Estimates from a network trained on simulations for possibly hypothetical materials:

According to ML-r2SCAN+rVV10, BaCa2Te3(10-12) surface (P-3m1, no. 164) (from the bulk band edges) has an ionization potential of 4.59 eV.